# Values estimated by a neural network for possibly hypothetical materials (not first-principles results)

an ML model of a dielectric-dependent hybrid with spin–orbit coupling run on β-AlₓIn₁₋ₓGaO₃ (x = 0.75)/β-Al₀.₂₅In₀.₅Ga₁.₂₅O₃ heterostructure, strained to β-Ga₂O₃ (010) (remark: this method failed a lab check) finished: barrier height for holes going from β-Al₀.₇₅In₀.₂₅GaO₃ to β-Al₀.₂₅In₀.₅Ga₁.₂₅O₃ = -0.13 eV
an ML model of a dielectric-dependent hybrid with spin–orbit coupling run on SrSnₓTi₁₋ₓO₃ (x = 0.25)/CaZrO₃ heterostructure, strained to SrSnO₃ (001) (remark: this method failed a lab check) finished: barrier height for holes going from SrSn₀.₂₅Ti₀.₇₅O₃ to CaZrO₃ = 0.58 eV
an ML model of a dielectric-dependent hybrid with spin–orbit coupling run on β-Ga₂O₃/β-(AlₓGa₁₋ₓ)₂O₃ (x = 0.125) heterostructure, strained to β-Al₀.₅Ga₁.₅O₃ (001) (remark: this method failed a lab check) finished: barrier height for holes going from β-Ga₂O₃ to β-Al₀.₂₅Ga₁.₇₅O₃ = 0.00 eV
an ML model of a dielectric-dependent hybrid with spin–orbit coupling run on LaLuO₃/KNbₓSb₁₋ₓO₃ (x = 0.25) heterostructure, strained to BaTiO₃ (001) (remark: this method failed a lab check) finished: barrier height for holes going from LaLuO₃ to KNb₀.₂₅Sb₀.₇₅O₃ = 0.92 eV
an ML model of a dielectric-dependent hybrid with spin–orbit coupling run on β-AlInₓGa₁₋ₓO₃ (x = 0.5)/β-(AlₓGa₁₋ₓ)₂O₃ (x = 0.375) heterostructure, strained to β-Al₀.₇₅Ga₁.₂₅O₃ (2̄01) (remark: this method failed a lab check) finished: barrier height for holes going from β-AlIn₀.₅Ga₀.₅O₃ to β-Al₀.₇₅Ga₁.₂₅O₃ = 0.44 eV
an ML model of a dielectric-dependent hybrid with spin–orbit coupling run on PbSnₓTi₁₋ₓO₃ (x = 0.75)/KNbO₃ heterostructure, strained to KNbO₃ (001) (remark: this method failed a lab check) finished: barrier height for holes going from PbSn₀.₇₅Ti₀.₂₅O₃ to KNbO₃ = 0.57 eV
an ML model of a dielectric-dependent hybrid with spin–orbit coupling run on YAlₓIn₁₋ₓO₃ (x = 0.25)/CaSnO₃ heterostructure, strained to KNbO₃ (001) (remark: this method failed a lab check) finished: barrier height for holes going from YAl₀.₂₅In₀.₇₅O₃ to CaSnO₃ = 0.87 eV
an ML model of a dielectric-dependent hybrid with spin–orbit coupling run on β-(AlₓIn₁₋ₓ)₂O₃ (x = 0.75)/β-AlInₓGa₁₋ₓO₃ (x = 0.25) heterostructure, strained to β-Al₁.₂₅Ga₀.₇₅O₃ (2̄01) (remark: this method failed a lab check) finished: barrier height for holes going from β-Al₁.₅In₀.₅O₃ to β-AlIn₀.₂₅Ga₀.₇₅O₃ = 0.03 eV
an ML model of a dielectric-dependent hybrid with spin–orbit coupling run on β-Al1.25Ga0.75O3/β-Al1.25In0.5Ga0.25O3 on β-Al0.75Ga1.25O3(010) (remark: this method failed a lab check) finished: barrier height for holes going from β-Al₁.₂₅Ga₀.₇₅O₃ to β-Al₁.₂₅In₀.₅Ga₀.₂₅O₃ = 0.04 eV
an ML model of a dielectric-dependent hybrid with spin–orbit coupling run on La0.5Bi0.5Ga0.75In0.25O3/LaGaO3 on LaGaO3(001) (remark: this method failed a lab check) finished: barrier height for holes going from La₀.₅Bi₀.₅Ga₀.₇₅In₀.₂₅O₃ to LaGaO₃ = 0.79 eV
an ML model of a dielectric-dependent hybrid with spin–orbit coupling run on LaInO3/SrTiO3 on NaTa0.25Nb0.75O3(001) (remark: this method failed a lab check) finished: barrier height for holes going from LaInO₃ to SrTiO₃ = 0.06 eV
an ML model of a dielectric-dependent hybrid with spin–orbit coupling run on β-(AlₓIn₁₋ₓ)₂O₃ (x = 0.75)/β-(AlₓGa₁₋ₓ)₂O₃ (x = 0.375) heterostructure, strained to β-Al₀.₂₅Ga₁.₇₅O₃ (010) (remark: this method failed a lab check) finished: barrier height for holes going from β-Al₁.₅In₀.₅O₃ to β-Al₀.₇₅Ga₁.₂₅O₃ = -0.26 eV
an ML model of a dielectric-dependent hybrid with spin–orbit coupling run on LaAlO3/CaHfO3 on KTaO3(001) (remark: this method failed a lab check) finished: barrier height for holes going from LaAlO₃ to CaHfO₃ = 0.52 eV
an ML model of a dielectric-dependent hybrid with spin–orbit coupling run on K0.5Na0.5TaO3/KTaO3 on La0.5Bi0.5LuO3(001) (remark: this method failed a lab check) finished: barrier height for holes going from K₀.₅Na₀.₅TaO₃ to KTaO₃ = 0.03 eV
an ML model of a dielectric-dependent hybrid with spin–orbit coupling run on PbHfₓTi₁₋ₓO₃ (x = 0.25)/KₓNa₁₋ₓTaO₃ (x = 0.5) heterostructure, strained to SrZr₀.₅Sn₀.₅O₃ (001) (remark: this method failed a lab check) finished: barrier height for holes going from PbHf₀.₂₅Ti₀.₇₅O₃ to K₀.₅Na₀.₅TaO₃ = 0.84 eV
an ML model of a dielectric-dependent hybrid with spin–orbit coupling run on SrSnO₃/Sr₀.₅Pb₀.₅Zr₀.₇₅Ti₀.₂₅O₃ heterostructure, strained to SrSnO₃ (001) (remark: this method failed a lab check) finished: barrier height for holes going from SrSnO₃ to Sr₀.₅Pb₀.₅Zr₀.₇₅Ti₀.₂₅O₃ = -1.52 eV
an ML model of a dielectric-dependent hybrid with spin–orbit coupling run on AgSbO₃/PbTiO₃ heterostructure, strained to La₀.₅Bi₀.₅Sc₀.₅Lu₀.₅O₃ (001) (remark: this method failed a lab check) finished: barrier height for holes going from AgSbO₃ to PbTiO₃ = -0.43 eV
an ML model of a dielectric-dependent hybrid with spin–orbit coupling run on SrSnₓTi₁₋ₓO₃ (x = 0.25)/PbSnO₃ heterostructure, strained to SrSnO₃ (001) (remark: this method failed a lab check) finished: barrier height for holes going from SrSn₀.₂₅Ti₀.₇₅O₃ to PbSnO₃ = -0.50 eV
an ML model of a dielectric-dependent hybrid with spin–orbit coupling run on KTaO₃/BaZrₓSn₁₋ₓO₃ (x = 0.5) heterostructure, strained to BiYO₃ (001) (remark: this method failed a lab check) finished: barrier height for holes going from KTaO₃ to BaZr₀.₅Sn₀.₅O₃ = 0.50 eV
an ML model of a dielectric-dependent hybrid with spin–orbit coupling run on PbTiO₃/KₓAg₁₋ₓTaO₃ (x = 0.5) heterostructure, strained to PbTiO₃ (001) (remark: this method failed a lab check) finished: barrier height for holes going from PbTiO₃ to K₀.₅Ag₀.₅TaO₃ = 0.85 eV
an ML model of a dielectric-dependent hybrid with spin–orbit coupling run on β-AlIn0.5Ga0.5O3/β-Al0.25In0.5Ga1.25O3 on β-AlGaO3(−201) (remark: this method failed a lab check) finished: barrier height for holes going from β-AlIn₀.₅Ga₀.₅O₃ to β-Al₀.₂₅In₀.₅Ga₁.₂₅O₃ = -0.15 eV
an ML model of a dielectric-dependent hybrid with spin–orbit coupling run on β-(InₓGa₁₋ₓ)₂O₃ (x = 0.25)/β-(AlₓGa₁₋ₓ)₂O₃ (x = 0.75) heterostructure, strained to β-AlGaO₃ (2̄01) (remark: this method failed a lab check) finished: barrier height for holes going from β-In₀.₅Ga₁.₅O₃ to β-Al₁.₅Ga₀.₅O₃ = 0.79 eV
an ML model of a dielectric-dependent hybrid with spin–orbit coupling run on SrSnO3/KNb0.75Sb0.25O3 on BaSn0.5Ge0.5O3(001) (remark: this method failed a lab check) finished: barrier height for holes going from SrSnO₃ to KNb₀.₇₅Sb₀.₂₅O₃ = -0.45 eV
an ML model of a dielectric-dependent hybrid with spin–orbit coupling run on KNbₓSb₁₋ₓO₃ (x = 0.5)/CaHfO₃ heterostructure, strained to PrScO₃ (001) (remark: this method failed a lab check) finished: barrier height for holes going from KNb₀.₅Sb₀.₅O₃ to CaHfO₃ = 0.08 eV
an ML model of a dielectric-dependent hybrid with spin–orbit coupling run on β-Al1.5Ga0.5O3/β-Al1.25Ga0.75O3 on β-Al1.25In0.25Ga0.5O3(001) (remark: this method failed a lab check) finished: barrier height for holes going from β-Al₁.₅Ga₀.₅O₃ to β-Al₁.₂₅Ga₀.₇₅O₃ = -0.09 eV
an ML model of a dielectric-dependent hybrid with spin–orbit coupling run on NaTaₓSb₁₋ₓO₃ (x = 0.75)/AgNbO₃ heterostructure, strained to Ba₀.₅Pb₀.₅TiO₃ (001) (remark: this method failed a lab check) finished: barrier height for holes going from NaTa₀.₇₅Sb₀.₂₅O₃ to AgNbO₃ = -1.12 eV
an ML model of a dielectric-dependent hybrid with spin–orbit coupling run on β-Al1.5In0.5O3/β-Al0.75In0.25GaO3 on β-Ga2O3(−201) (remark: this method failed a lab check) finished: barrier height for holes going from β-Al₁.₅In₀.₅O₃ to β-Al₀.₇₅In₀.₂₅GaO₃ = -0.10 eV
an ML model of a dielectric-dependent hybrid with spin–orbit coupling run on β-Al0.5In0.25Ga1.25O3/β-Al1.5In0.5O3 on β-Al1.5In0.25Ga0.25O3(010) (remark: this method failed a lab check) finished: barrier height for holes going from β-Al₀.₅In₀.₂₅Ga₁.₂₅O₃ to β-Al₁.₅In₀.₅O₃ = 0.36 eV
an ML model of a dielectric-dependent hybrid with spin–orbit coupling run on β-AlₓIn₁₋ₓGaO₃ (x = 0.75)/β-Al₁.₂₅In₀.₅Ga₀.₂₅O₃ heterostructure, strained to β-Al₁.₂₅Ga₀.₇₅O₃ (2̄01) (remark: this method failed a lab check) finished: barrier height for holes going from β-Al₀.₇₅In₀.₂₅GaO₃ to β-Al₁.₂₅In₀.₅Ga₀.₂₅O₃ = -0.08 eV
an ML model of a dielectric-dependent hybrid with spin–orbit coupling run on SrZrO₃/KₓAg₁₋ₓNbO₃ (x = 0.5) heterostructure, strained to SrTiO₃ (001) (remark: this method failed a lab check) finished: barrier height for holes going from SrZrO₃ to K₀.₅Ag₀.₅NbO₃ = -0.87 eV
an ML model of a dielectric-dependent hybrid with spin–orbit coupling run on SrZrO₃/SrₓCa₁₋ₓZrO₃ (x = 0.5) heterostructure, strained to SrSnO₃ (001) (remark: this method failed a lab check) finished: barrier height for holes going from SrZrO₃ to Sr₀.₅Ca₀.₅ZrO₃ = 0.01 eV
an ML model of a dielectric-dependent hybrid with spin–orbit coupling run on La0.5Bi0.5Sc0.5Y0.5O3/SrHfO3 on KTaO3(001) (remark: this method failed a lab check) finished: barrier height for holes going from La₀.₅Bi₀.₅Sc₀.₅Y₀.₅O₃ to SrHfO₃ = 1.34 eV